Predictions of a model fitted to DFT for known or invented materials:

ML-r2SCAN gives β-Ga₂O₃(100) contacted by rhodium monotelluride an interfacial energy γ of 1.03 J m⁻². ML-r2SCAN gives cadmium selenide (000-1) contacted by MoIr₃ an interfacial energy γ of 1.56 J m⁻². ML-r2SCAN gives Mg on ZnTe(001) an interfacial energy γ of -0.42 J m⁻². ML-r2SCAN predicts that cadmium sulfide (0001) contacted by ScNi has an interfacial energy γ of -1.60 J m⁻². ML-r2SCAN predicts that TiPt8 on CdZnTe2(110) has an interfacial energy γ of 0.69 J m⁻². ML-r2SCAN predicts that O-terminated diamond(110) contacted by HfSn has an interfacial energy γ of -3.88 J m⁻². ML-r2SCAN gives zinc sulfide (001) contacted by NbIr₃ an interfacial energy γ of 1.60 J m⁻². ML-r2SCAN gives aluminum phosphide (001) contacted by PdGa an interfacial energy γ of 1.07 J m⁻². ML-r2SCAN gives silicon(111) contacted by La₄Rh₃ an interfacial energy γ of -0.46 J m⁻². ML-r2SCAN gives diamond(110) contacted by palladium silicide an interfacial energy γ of 4.64 J m⁻². ML-r2SCAN predicts that 4H-SiC(000-1) contacted by VPd₂ has an interfacial energy γ of 1.07 J m⁻². ML-r2SCAN predicts that CaSi on ZnO(0001) has an interfacial energy γ of -3.49 J m⁻². ML-r2SCAN gives TiNi3 on ZnTe(110) an interfacial energy γ of 1.34 J m⁻². ML-r2SCAN gives AlGaAs₂(001) contacted by nickel diantimonide an interfacial energy γ of 0.92 J m⁻². ML-r2SCAN gives InAlAs₂(110) contacted by Y₂In an interfacial energy γ of -1.29 J m⁻². ML-r2SCAN predicts that zinc telluride (110) contacted by vanadium nitride has an interfacial energy γ of 0.96 J m⁻².